Note: every value here is a machine-learned estimate of the named method's result; none was calculated or measured. Some random noise has been added.

We consider an extra Ti atom between lattice sites at the boundary between Si(100) and a film of VN (remark: an idealized interface), for which the surrogate r²SCAN interface segregation energy (referenced to the dopant inside the semiconductor, negative if the best interface site attracts it) is about -2.3 eV.
With the surrogate r²SCAN functional, the dopant segregation energy for Ge on the Si sublattice at the amorphous Al2Ti2O7/Si(100) interface (remark: an idealized interface; a learned potential made the glass) works out to about -0.2 eV.
[surrogate r²SCAN] The best-site segregation energy (interface minus semiconductor interior) for interstitial Hf at the interface between amorphous Nb0.9Ti0.1O2.45 and SiGe(100) (remark: an idealized interface; a learned potential made the glass) is about -5.59 eV.
In the case of the NbSi2/SiGe(110) interface with Al at a site normally held by Si (remark: an idealized interface), the segregation energy (final minus initial energy as the dopant leaves the semiconductor interior for the best interface site) from surrogate r²SCAN is -1.00 eV.
For the bulk-to-interface segregation energy for the Cl_i defect placed at the Be (hcp)-on-Ge(111) interface (remark: an idealized interface), the surrogate r²SCAN value is about -0.4 eV.
The surrogate r²SCAN prediction for the dopant segregation energy of C at an interstitial site placed at the LaIr2 (relaxed from COD 2310884)-on-Ge(100) interface (remark: an idealized interface) is about -3.9 eV.
Within the surrogate r²SCAN approximation, the segregation energy (minimum dopant energy over interface sites minus its energy within the semiconductor) for interstitial Al where CaGe (CrB type) meets Ge(100) (remark: an idealized interface) takes the value -1.17 eV.
Based on surrogate r²SCAN, the segregation energy (minimum dopant energy over interface sites minus its energy within the semiconductor) for the Co_i defect placed at the TiPt3-on-Ge(100) interface (remark: an idealized interface) is estimated at -1.10 eV.
The entry for the Zr5Te4/Si(100) heterointerface hosting Mg at a site normally held by Si (remark: an idealized interface) records the surrogate r²SCAN bulk-to-interface transfer energy (dopant energy at the best interface site minus that in the semiconductor) as -2.6 eV.
